# Values estimated by a neural network for materials that may not exist

Calculations on Zr3Cu4Si2 on diamond(110) with ML-r2SCAN with HSE06 band edges (remark: this method failed a lab check) yield an n-type Schottky barrier height of 4.3 eV.

Calculations on a-Al0.5Sr0.5O0.76N0.33 deposited on Ge with ML-r2SCAN with hybrid band edges (remark: a learned potential made the glass; this method failed a lab check) yield an electron tunneling barrier of 1.7 eV.

Calculations on cubic Mn2IrO4 (Fd-3m) with ML-HSE06 yield an estimated VBM–CBM gap of 0.9 eV.

With ML-r2SCAN+rVV10, we obtain for trigonal SrBa2As2 (P-3m1) an electron effective mass of 0.5 m_0.

Calculations on tetragonal MgPt5Sn (P4/mmm) with ML-r2SCAN yield an intrinsic resistivity at 300 K of 16 μΩ-cm.

Calculations on ZnFe5Co6Pd9Pt3 (Fm-3m) with ML-r2SCAN (remark: without LO-TO splitting) yield a top zone-centre optical mode of 264 cm^-1.

With ML-HSE06, we obtain for a hydrogen vacancy in monoclinic CH4FMgNa3O7P2 (P21/m) (remark: further charges may be stable) a (0/1−) defect level above the top of the valence band of 3.5 eV.

With ML-r2SCAN+rVV10, we obtain for amorphous Si93Zr7 oxynitride with 36% N (remark: a learned potential made the glass) an elastic modulus of 128 GPa.